Estimated by a model fitted to DFT

| crystal | theory | remark | result |
|---|---|---|---|
| Fm-3m Pt(110) on P63/mmc CuScO2(10-10) | ML-predicted r2SCAN+rVV10 | this method failed a lab check: work of separation | work of separation per unit area 1.6 J m⁻² |
| cubic MgRh$_{2}$O$_{4}$(100)/tetragonal Cu$_{2}$HgSiTe$_{4}$(001) | ML-predicted r2SCAN+rVV10 | - | work of separation per unit area 1.5 J m⁻² |
| cubic ScSb(100)/rhombohedral NaYS$_{2}$(0001) | ML-predicted r2SCAN+rVV10 | this method failed a lab check: work of separation | work of separation per unit area 0.3 J m⁻² |
| tetragonal V$_{3}$B$_{2}$(100)/trigonal La$_{2}$O$_{2}$S(0001) | ML-predicted r2SCAN+rVV10 | this method failed a lab check: work of separation | work of separation per unit area 1.7 J m⁻² |
| Cd(0001) deposited on Ta$_{3}$N$_{5}$(011) | ML-predicted r2SCAN+rVV10 | this method failed its lab check | interface separation energy 0.8 J m⁻² |
| antifluorite Rh$_{2}$P(100)/perovskite GdScO$_{3}$(001) | ML-predicted r2SCAN+rVV10 | this method failed a lab check: work of separation | work of separation per unit area 2.2 J m⁻² |
| tetragonal Hf$_{3}$Si$_{2}$(100)/bcc Ta(110) | ML-predicted r2SCAN+rVV10 | - | work of separation per unit area 3.8 J m⁻² |
| orthorhombic Cu$_{2}$SnTe$_{3}$(101)/rhombohedral YI$_{3}$(0001) | ML-predicted r2SCAN+rVV10 | this method failed a lab check: work of separation | work of separation per unit area 0.2 J m⁻² |
| Ga(010) deposited on ZrC(110) | ML-predicted r2SCAN+rVV10 | this method has passed no lab check, and failed one on pairs that react | interface separation energy 3.4 J m⁻² |
| tetragonal TaO$_{2}$(110)/α-Ti$_{2}$Se(010) | ML-predicted r2SCAN+rVV10 | - | work of separation per unit area 2.1 J m⁻² |
| anti-ThCr2Si2-type Gd$_{2}$BiO$_{2}$(001)/sodalite-type Ca$_{4}$Al$_{6}$O$_{13}$(100) | ML-predicted r2SCAN+rVV10 | this method failed a lab check: work of separation | work of separation per unit area 1.9 J m⁻² |
| antiperovskite Ti$_{3}$InN(100)/tetragonal ZnF$_{2}$(100) | ML-predicted r2SCAN+rVV10 | this method failed a lab check: work of separation | work of separation per unit area 1.7 J m⁻² |